compound & space group & case & method & remark & result \\
\hline
RbScCaBr6 (rubidium scandium calcium bromide) & P312, #149 & - & ML-r²SCAN+rVV10 shifted to the HSE06 gap & - & lowest photon energy with direct absorption coefficient α_dir ≥ 1 μm⁻¹ 4.79 eV \\
Mg-Al-Ga-Ag compound Mg6AlGaAg & P-62m, #189 & - & ML-r²SCAN & - & formation energy with SOC -0.08 eV per atom \\
Be2HgSeS2 & Cmc2_1, #36 & - & ML-HSE06 & - & reflectivity below the band gap 0.178 \\
SrGa2Te4 (strontium gallium telluride) & P4/nbm, #125 & - & ML-r²SCAN+rVV10 shifted to the HSE06 gap & - & double refraction for 589 nm light 0.43 \\
Zn3MnTaMg6La & C2/m, #12 & - & ML-r²SCAN & - & universal elastic anisotropy (A_U) 1.19 \\
Ga2AlO3F3 & P2_1/m, #11 & - & ML-r²SCAN+rVV10 & - & DOS effective mass m*_DOS (holes) 6.5 m₀ \\
Fe5Te7Hf8 & Pm & - & ML-r²SCAN & - & magnitude of the spin polarization at the Fermi level 1.2 % \\
Mg-Ir-Cu-Al compound Mg2Ir3CuAl4 & P-4m2, #115 & - & ML-r²SCAN & - & minimum unscreened ħω_p over polarizations 3.93 eV \\
Mn-Rh-Pd-Zn compound MnRhPdZn & F-43m, #216 & - & ML-r²SCAN & - & 650 nm reflectance 56.0 % \\
BaAsF5 & P-1, #2 & - & ML-r²SCAN & - & pressure derivative of the band gap 5 meV/GPa \\
calcium sulfate & Pmn2_1, #31 & substitutional chlorine impurity at the oxygen site (Cl_O), in the growth that favours it most & ML-r²SCAN with HSE06 band edges & further charges may be stable & defect formation energy of the -1 charge state for E_F at the valence band edge 6.47 eV \\
ZrRh3(110) (Pm-3m)/Fe(10-10) (P6_3/mmc) interface, fit 3 & - & - & ML-r²SCAN+rVV10 & - & shortest nearest-neighbor distance across the interface 2.37 Å \\
ZrYSbC & P6_3mc, #186 & - & ML-r²SCAN & - & lightness (L*) 73.9 \\
Mn5O6(TeO3)2 & P-1 & - & ML-r²SCAN+U & - & T_D 386 K \\
Ba2NiF6 (barium nickel fluoride) & P-3m1, #164 & at 300 K & ML-r²SCAN & - & median phonon MFP for thermal transport 9.8 nm \\
CeTi3O8 & P1 & - & ML-r²SCAN shifted to the HSE06 gap & - & α_direct at λ = 589 nm 0.0 per μm \\